Within ML-r2SCAN+rVV10, the NaTi<sub>2</sub>O<sub>4</sub>(OH) bilayer (remark: this method failed a lab check) is found to have an interlayer separation energy of 0.502 J/m².
Within ML-r2SCAN with HSE06 band edges, the point defect F<sub>O</sub> in CaSr<sub>4</sub>O<sub>5</sub> (I4/m) (remark: further charges may be stable) is found to have a (+1/0) CTL above the VBM of 4.88 eV.